{"compound": "cobalt tantalum selenide (CoTa2Se7)", "space_group": "I-4m2", "system": "(102) surface plane", "method": "ML-r2SCAN", "surface energy [J m-2]": 0.19}
{"compound": "Co(0001) on Ca-ended CaZrO3(010) (orthorhombic perovskite structure)", "method": "ML-r²SCAN+rVV10 with HSE06 band edges", "Schottky barrier to the conduction band [eV]": 1.93}
{"compound": "monolayer ZrS3 in contact with Pt3Sn(111)", "method": "ML-r²SCAN+rVV10 with HSE06 band edges", "remark": "this method failed a lab check", "Schottky barrier to the conduction band [eV]": 0.22}
{"compound": "Rb3BS3", "space_group": "P21/c", "method": "ML-r²SCAN+rVV10", "average electron effective mass [m_e]": 3.0}
{"compound": "Li2ZnSiSe4", "space_group": "I-42m", "method": "ML-r²SCAN+rVV10", "modulus of rigidity (G) [GPa]": 19.5}
{"compound": "monolayer MoSi2N4 in contact with TiSe2", "method": "ML-r²SCAN+rVV10 with HSE06 band edges", "remark": "this method failed a lab check", "Schottky barrier to the conduction band [eV]": 1.79}
{"compound": "amorphous Al0.8Ta0.2O1.7 on GaN", "method": "ML-r²SCAN with hybrid band edges", "remark": "a learned potential made the glass; this method failed a lab check", "conduction band lineup (Al0.8Ta0.2O1.7 measured from GaN) [eV]": 2.39}
{"compound": "PbTiO3/SrZr0.5Hf0.5O3 on PbSn0.75Ti0.25O3(001)", "method": "an ML model of a dielectric-dependent hybrid+SOC", "remark": "this method failed a lab check", "valence band lineup (PbTiO3 measured from SrZr0.5Hf0.5O3) [eV]": 1.51}
{"compound": "double-layer V2Te2O7F2", "method": "ML-r²SCAN+rVV10", "remark": "this method failed a lab check", "ideal work of separation [J m-2]": 0.795}
{"compound": "lithium silver aluminum telluride (LiAgAl2Te4)", "space_group": "I-4", "method": "ML-r2SCAN", "modulus of rigidity (G) [GPa]": 15.8}
{"compound": "WP2O8", "space_group": "P-3m1", "method": "ML-r²SCAN+rVV10", "effective mass of holes [m_e]": 5.4}
{"compound": "TlCaAl5O10", "space_group": "P21/c", "method": "ML-r2SCAN", "K_0 [GPa]": 129}
{"compound": "NaCl-type iron mononitride (100)", "system": "from the bulk band edges", "method": "ML-HSE06", "ionisation energy [eV]": 4.85}
{"compound": "intermetallic Co12Ni3PdPt7", "space_group": "P-3m1", "method": "ML-r2SCAN", "predicted bandgap [eV]": 0.00}
{"compound": "Mg3ZrRh4", "space_group": "P4/mmm", "system": "(111) surface", "method": "ML-r2SCAN", "work function [eV]": 4.04}
{"compound": "gadolinium titanium oxide (Gd2TiO5)", "space_group": "C2/c", "system": "(20-1) surface plane, from the bulk band edges", "method": "ML-HSE06", "ionisation energy [eV]": 7.18}